Surrogate-model predictions

crystal	system	functional	hopping barrier for long-range diffusion [eV]
3C-SiC	Ni_C-V_C pair in charge state +2	ML-estimated HSE06	5.48